Note: every value here is a machine-learned estimate of the named method's result; none was calculated or measured. Some random noise has been added.

In the ML-estimated r2SCAN+rVV10 description of a film of RuAl(110) on ζ-Fe2N-type W2C(101) with a sheet density of 4.7e14 O atoms per cm² at the interface (remark: this method has passed no lab check, and failed one on pairs that react), the relaxed film-substrate work of separation is 2.19 J/m².
Our ML-estimated r2SCAN+rVV10 estimate of the relaxed work of separation (cost per unit area of detaching the film, with the impurity on the more favourable face) for Ni(001) on RuO2(100) (rutile structure) with a sheet density of 9.0e14 C atoms per cm² between them (remark: this method has passed no lab check, and failed one on pairs that react) is 1.6 J/m².
Method: ML-estimated r2SCAN+rVV10; property: relaxed film-substrate work of separation; structure: Pt(111) on InTaO4(-111) (wolframite structure) with 6.3e14 atoms/cm² of C where the two meet (remark: this method failed a lab check: a work of adhesion's change between two substrates); value: 1.4 J/m².
System: the 1NN complex of P occupying one Al site with substitutional Se on the As site in zinc-blende AlAs; functional: ML-estimated HSE06; pair binding energy (neutral charge states, negative if unbound): about 0.7 eV.
At the ML-estimated HSE06 level, the binding energy (neutral pair relative to its separate neutral parts, positive if bound) for a pair of adjacent defects in SiGe, ordered as zinc blende (the real alloy is random) comprising a single Cu interstitial and Bi substituting for Si is 0.00 eV.
The ML-estimated r2SCAN number for the segregation energy (negative when the best interface site is more stable than a site inside the semiconductor) of the Mo_i defect at the interface between amorphous Y0.8Al0.2O1.5 and Si(001) (remark: an idealized interface; a learned potential made the glass) is 0.1 eV.
The ML-estimated HSE06 prediction for the neutral complex binding energy of substitutional S on the O site next to substitutional Au on the Ti site in anatase TiO2 is about 1.7 eV.
Q: What is the ML-estimated HSE06 cumulative binding energy for a cluster of one Zn and three Ge substituted next to a vacancy in Si (Fd-3m) (remark: all defects neutral)? A: 3.5 eV.
